Estimated by a model fitted to DFT

| Compound | Method | Remark | Work of separation [J/m²] |
|---|---|---|---|
| P63/mmc Co(10-11) on F-43m CuBr(110) | ML-predicted r2SCAN+rVV10 | this method failed a lab check: work of separation | 1.53 |
| TiSi$_2$ (021) (Cmcm)/ZrB$_{12}$ (110) (Fm-3m) stack | ML-predicted r2SCAN+rVV10 | - | 2.98 |
| Os (0001) (P6$_3$/mmc)/WC (11-20) (P-6m2) stack | ML-predicted r2SCAN+rVV10 | - | 5.1 |
| Cr$_3$Si (110) (Pm-3n)/ScS (100) (Fm-3m) stack | ML-predicted r2SCAN+rVV10 | - | 2.99 |
| Ru (10-10) (P6$_3$/mmc)/Co$_2$Al$_9$ (101) (P2$_1$/c) stack | ML-predicted r2SCAN+rVV10 | - | 4.42 |
| ZnS (0001)B (P6$_3$mc)/CdCl$_2$ (0001) (R-3m) stack | ML-predicted r2SCAN+rVV10 | - | 0.23 |
| Nb$_3$S$_4$ (11-20) (P6$_3$/m)/ZrPtGe (001) (Pnma) stack | ML-predicted r2SCAN+rVV10 | - | 1.39 |
| Ba$_2$CaWO$_6$ (110) (I4/m)/Ba$_2$MgWO$_6$ (100) (Fm-3m) stack | ML-predicted r2SCAN+rVV10 | - | 2.88 |
| Zr$_5$Ge$_3$ (10-10) (P6$_3$/mcm)/TiO$_2$ (112) (I4$_1$/amd) stack | ML-predicted r2SCAN+rVV10 | this method failed a lab check: work of separation | 2.4 |
| SnO$_2$ (100) (P4$_2$/mnm)/ScAuSn (110) (F-43m) stack | ML-predicted r2SCAN+rVV10 | - | 2.19 |
| TaMoN (001) (P4/nmm)/CuInO$_2$ (11-20) (R-3m) stack | ML-predicted r2SCAN+rVV10 | this method failed a lab check: work of separation | 1.85 |
| C (0001) (P6$_3$/mmc)/ZrO$_2$ (100) (Pca2$_1$) stack | ML-predicted r2SCAN+rVV10 | this method failed a lab check: work of separation | 0.36 |
| CrB$_4$ (100) (Pnnm)/Pd (100) (Fm-3m) stack | ML-predicted r2SCAN+rVV10 | - | 4.78 |
| Na (111) (Im-3m)/DyH$_2$ (110) (Fm-3m) stack | ML-predicted r2SCAN+rVV10 | - | 0.71 |
| InI (010) (Cmcm)/ZrSe$_2$ (0001) (P-3m1) stack | ML-predicted r2SCAN+rVV10 | - | 0.35 |
| PtTe (0001) (R-3m)/PtAl (100) (P2$_1$3) stack | ML-predicted r2SCAN+rVV10 | - | 1.25 |
| I4/mmm In(001) on Pm-3m TiRe(110) | ML-predicted r2SCAN+rVV10 | - | 2.9 |
| I4/mmm TaNi2(001) on I41/amd CaCrO4(110) | ML-predicted r2SCAN+rVV10 | this method failed a lab check: work of separation | 1.48 |
| V$_3$B$_2$ (201) (P4/mbm)/Ge (100) (Fd-3m) stack | ML-predicted r2SCAN+rVV10 | this method failed a lab check: work of separation | 2.89 |
| TaS$_3$ (10-2) (P2$_1$/m)/Sm$_2$O$_2$S (0001) (P-3m1) stack | ML-predicted r2SCAN+rVV10 | this method failed a lab check: work of separation | 0.42 |
| Ag$_2$F (01-11) (P-3m1)/TiO (20-1) (C2/m) stack | ML-predicted r2SCAN+rVV10 | - | 2.55 |
| I4/mmm MoSi2(001) on Pnma YF3(010) | ML-predicted r2SCAN+rVV10 | this method failed a lab check: work of separation | 0.38 |
| ThTe (110) (Pm-3m)/Bi$_2$Al$_4$O$_9$ (010) (Pbam) stack | ML-predicted r2SCAN+rVV10 | this method failed a lab check: work of separation | 1.4 |
| Ti$_5$Se$_4$ (100) (I4/m)/PbS (110) (Fm-3m) stack | ML-predicted r2SCAN+rVV10 | this method failed a lab check: work of separation | 0.46 |